These calculated values have been blurred a little, so none is exact

Task: estimate the approximate r2SCAN result for migration of the N(O)–V(O) pair in corundum aluminum(III) oxide (q = +1).
Answer: migration barrier (in all three dimensions) 2.7 eV

Q: What does approximate r2SCAN give for migration of the Sn(Ti)–V(Ti) pair in rutile titanium(IV) oxide (q = -4)?
A: The migration barrier (along [0 0 1]) is 1.78 eV.